Predictions of a model fitted to DFT for possibly hypothetical materials (not simulated directly)

crystal, space group, functional, result
Pd8CuAg2, C2/m, ML-r2SCAN meta-GGA, density of states at the Fermi energy 1.05 per eV per atom
AgSrAl4, Cmcm, ML-r2SCAN meta-GGA, reflectivity for light of wavelength 450 nm 68.3 %
Ba4Ag2ZnAl, "Pmmn, No. 59", ML-r2SCAN meta-GGA, mass density 4.99 g cm⁻³
AgZnAlTe3, Cm, ML-r²SCAN and r²SCAN+rVV10, electronic polarizability 29.6 Å³ per formula unit
(OF2)(PF5), "Pmn21, No. 31", ML-r²SCAN+rVV10, E-modulus 13.1 GPa
KRbP4F14, "I-4, No. 82", ML-HSE06 hybrid DFT, predicted smallest same-k valence-to-conduction gap with SOC 7.09 eV
CaMn2WO6, R3, ML-r²SCAN+U+rVV10, total magnetic moment per atom 0.000 μB per atom
MoP3O9, "Cc, No. 9", ML-r2SCAN meta-GGA, energy separation to the next conduction band 0.42 eV
ZnTc2O8, "P-3m1, No. 164", ML-r²SCAN+rVV10 shifted to the HSE06 gap, n_o(589 nm) 2.16
RhSbS, P213, ML-HSE06 hybrid DFT, electronic polarizability 10.9 Å³ per formula unit
C12H8Br2N2O2, "P21/c, No. 14", ML-r²SCAN+rVV10, energy separation to the next conduction band 0.00 eV
CaSeO4, P21/c, ML-r2SCAN meta-GGA, electronic polarizability 7.4 Å³ per formula unit